Machine-learning estimates, not calculations

When orthorhombic Ni₂Si (001) on top of hexagonal Ru₇B₃ (10-10) is calculated with ML-r²SCAN+rVV10, the separation work is 4.94 J m⁻². We ran ML-r²SCAN+rVV10 on Fm-3m ErAs(100) on P63/mmc Zr3Al3C5(0001) and found that its separation work is 1.72 J m⁻².